Estimates, from a fitted model

Columns: ML-estimated forbidden gap [electronvolts]; ML-estimated bulk modulus K [GPa]; ML-estimated volume per atom [Å³]; ML-estimated thermal conductivity [W/(m K)]
Li2Fe10Bi6Se3O22: 1.57 78 13.99 1.81
MgGa2Ge0.99Sn0.01Se6: 2.48 38 25.3 1.17
CsSn0.32Ge0.68Br3: 2.20 15 36.7 0.409
Hg0.4Zn0.6Al2Se4: 2.68 46 24.3 1.55
Sr4Te7: 1.22 35 35.0 1.26
Sr0.1Ca0.9Te: 3.57 41 32.4 3.50
Mg0.9Ba0.1PSe3: 2.72 32 24.6 2.19
CdInAuS3: 2.01 50 23.9 1.26